# Approximate values from a learned model (not first-principles results)

At the ML-r2SCAN+rVV10 level, the Bi(01-12)/single-layer BiOBr contact shows an unrelaxed W_sep of 0.25 J/m^2.
According to ML-r2SCAN+rVV10, the Al(111)/single-layer MoSi2N4 contact has an unrelaxed W_sep of 0.32 J/m^2.